ML-r²SCAN gives a-SiO2/(Dy,Mo)Ox/a-HfO2 (Dy:Mo = 50:50 in the interlayer) (remark: a learned potential made the glass; this method failed a lab check; the HfO2 is largely crystalline) a threshold voltage shift of -0.24 V.

ML-r²SCAN gives a stack with Ho oxide between amorphous SiO2 and amorphous HfO2 at a coverage of 10.9×10¹⁴ cations/cm² (remark: a learned potential made the glass; this method failed a lab check; the HfO2 is largely crystalline) a threshold voltage shift of -0.34 V.

ML-r²SCAN predicts that a-SiO2/(Sc,V)Ox/a-HfO2 (Sc:V = 75:25 in the interlayer) (remark: a learned potential made the glass; this method failed a lab check; the HfO2 is largely crystalline) has a threshold voltage shift of -0.15 V.

ML-r²SCAN gives amorphous SiO2/HfO2 with an oxide layer of 75% Na and 25% Ba (remark: a learned potential made the glass; this method failed a lab check; the HfO2 is largely crystalline) a threshold voltage shift of -1.57 V.

ML-r²SCAN gives a-SiO2/(Ta,La)Ox/a-HfO2 (Ta:La = 75:25 in the interlayer) (remark: a learned potential made the glass; this method failed a lab check; the HfO2 is largely crystalline) a threshold voltage shift of -0.26 V.

ML-r²SCAN gives a-SiO2/(U,Te)Ox/a-HfO2 (U:Te = 75:25 in the interlayer) (remark: a learned potential made the glass; this method failed a lab check; the HfO2 is largely crystalline) a threshold voltage shift of -0.39 V.

ML-r²SCAN predicts that a-SiO2/(Ti,Zr)Ox/a-HfO2 (Ti:Zr = 75:25 in the interlayer) (remark: a learned potential made the glass; this method failed a lab check; the HfO2 is largely crystalline) has a threshold voltage shift of -0.07 V.

ML-r²SCAN gives a-SiO2/(Ge,Eu)Ox/a-HfO2 (Ge:Eu = 75:25 in the interlayer) (remark: a learned potential made the glass; this method failed a lab check; the HfO2 is largely crystalline) a threshold voltage shift of -0.18 V.

ML-r²SCAN predicts that a-SiO2/(Bi,Sr)Ox/a-HfO2 (Bi:Sr = 75:25 in the interlayer) (remark: a learned potential made the glass; this method failed a lab check; the HfO2 is largely crystalline) has a threshold voltage shift of -0.90 V.

ML-r²SCAN gives amorphous SiO2/HfO2 with an oxide layer of 75% Sr and 25% Tc (remark: a learned potential made the glass; this method failed a lab check; the HfO2 is largely crystalline) a threshold voltage shift of -0.87 V.

ML-r²SCAN predicts that a-SiO2/(Te,P)Ox/a-HfO2 (Te:P = 75:25 in the interlayer) (remark: a learned potential made the glass; this method failed a lab check; the HfO2 is largely crystalline) has a threshold voltage shift of -0.91 V.

ML-r²SCAN predicts that the a-SiO2/a-HfO2 heterostructure with a ternary oxide interlayer of 50 cation% Al and 50 cation% Yb at a cation sheet density of 3.6×10¹⁴ cm⁻² (remark: a learned potential made the glass; this method failed a lab check; the HfO2 is largely crystalline) has a threshold voltage shift of -0.08 V.

ML-r²SCAN gives a-SiO2/(Tl,Tb)Ox/a-HfO2 (Tl:Tb = 75:25 in the interlayer) (remark: a learned potential made the glass; this method failed a lab check; the HfO2 is largely crystalline) a threshold voltage shift of -1.00 V.

ML-r²SCAN gives a-SiO2/(Gd,Na)Ox/a-HfO2 (Gd:Na = 75:25 in the interlayer) (remark: a learned potential made the glass; this method failed a lab check; the HfO2 is largely crystalline) a threshold voltage shift of -0.85 V.

ML-r²SCAN predicts that a-SiO2/(Mo,Gd)Ox/a-HfO2 (Mo:Gd = 75:25 in the interlayer) (remark: a learned potential made the glass; this method failed a lab check; the HfO2 is largely crystalline) has a threshold voltage shift of -0.27 V.

ML-r²SCAN gives amorphous SiO2/HfO2 with an oxide layer of 75% Te and 25% Nb (remark: a learned potential made the glass; this method failed a lab check; the HfO2 is largely crystalline) a threshold voltage shift of -0.80 V.

ML-r²SCAN predicts that amorphous SiO2/HfO2 with an oxide layer of 75% Ti and 25% Yb (remark: a learned potential made the glass; this method failed a lab check; the HfO2 is largely crystalline) has a threshold voltage shift of -0.07 V.

ML-r²SCAN predicts that amorphous SiO2/HfO2 with an oxide layer of 50% Rb and 50% Zr (remark: a learned potential made the glass; this method failed a lab check; the HfO2 is largely crystalline) has a threshold voltage shift of -1.15 V.

ML-r²SCAN gives amorphous SiO2/HfO2 with an oxide layer of 75% W and 25% Sm (remark: a learned potential made the glass; this method failed a lab check; the HfO2 is largely crystalline) a threshold voltage shift of -0.26 V.

ML-r²SCAN gives the a-SiO2/a-HfO2 heterostructure with a ternary oxide interlayer of 50 cation% Be and 50 cation% Gd at a cation sheet density of 3.6×10¹⁴ cm⁻² (remark: a learned potential made the glass; this method failed a lab check; the HfO2 is largely crystalline) a threshold voltage shift of -0.23 V.

ML-r²SCAN gives amorphous SiO2/HfO2 with an oxide layer of 50% Ba and 50% W, at 3.6×10¹⁴ cations/cm² (remark: a learned potential made the glass; this method failed a lab check; the HfO2 is largely crystalline) a threshold voltage shift of -0.82 V.

ML-r²SCAN predicts that amorphous SiO2/HfO2 with an oxide layer of 75% B and 25% Lu (remark: a learned potential made the glass; this method failed a lab check; the HfO2 is largely crystalline) has a threshold voltage shift of -0.18 V.

ML-r²SCAN predicts that amorphous SiO2/HfO2 with an oxide layer of 75% Al and 25% Y (remark: a learned potential made the glass; this method failed a lab check; the HfO2 is largely crystalline) has a threshold voltage shift of -0.02 V.

ML-r²SCAN gives the a-SiO2/a-HfO2 heterostructure with a ternary oxide interlayer of 50 cation% Mg and 50 cation% Zr at a cation sheet density of 3.6×10¹⁴ cm⁻² (remark: a learned potential made the glass; this method failed a lab check; the HfO2 is largely crystalline) a threshold voltage shift of -0.19 V.